Rough figures, taken from calculations and perturbed at random

monoclinic HfO2, one Sr atom in place of a host Hf atom and the Cu_i defect side by side / approximate HSE06 / binding energy with the Fermi level at mid-gap: 1.12 eV